Surrogate-model predictions

| compound | functional | remark | work of interfacial separation [J m⁻²] |
|---|---|---|---|
| L12-ordered CuAu₃(110)/tetragonal MnIr(110) interface | surrogate r2SCAN+rVV10 | - | 3.6 |
| I4/m Nb4N5(100) on I4/mmm TaNi2(001) | surrogate r2SCAN+rVV10 | - | 3.15 |
| hexagonal NiAs(101̄1)/tetragonal CuInSe₂(110) interface | surrogate r2SCAN+rVV10 | this method failed a lab check: work of separation | 1.29 |
| hexagonal Mg(0001)/SiC(111)A (F4̄3m) interface | surrogate r2SCAN+rVV10 | this method failed a lab check: work of separation | 2.82 |
| P21/c MoO2(10-1) on Pcca BiGaO3(010) | surrogate r2SCAN+rVV10 | this method failed a lab check: work of separation | 0.59 |
| cubic TiW(111) [bcc (111)]/hexagonal ZnO(112̄0) interface | surrogate r2SCAN+rVV10 | this method failed a lab check: work of separation | 3.42 |
| tetragonal MnIr(110)/α-Ti₃AlC₂(0001) interface | surrogate r2SCAN+rVV10 | - | 4.93 |
| orthorhombic Ta₅B₆(010)/hexagonal Mg(0001) interface | surrogate r2SCAN+rVV10 | - | 2.77 |
| orthorhombic Cu₂SnTe₃(010)/InSe(0001) (P6̄m2) interface | surrogate r2SCAN+rVV10 | this method failed a lab check: work of separation | 0.21 |
| I4/mmm VNi3(001) on I4/mmm SnF4(001) | surrogate r2SCAN+rVV10 | this method failed a lab check: work of separation | 1.96 |
| anti-ThCr2Si2-type La₂BiO₂(101)/hexagonal CaAgAs(101̄0) interface | surrogate r2SCAN+rVV10 | this method failed a lab check: work of separation | 1.26 |
| orthorhombic NbB(010)/fcc Cu(100) interface | surrogate r2SCAN+rVV10 | - | 3.72 |